Properties predicted by machine learning for known or invented materials (not first-principles results).

ML-r2SCAN+rVV10 and r2SCAN run on Ba2MgP2 (#36) finished: hole polaron binding = 39 meV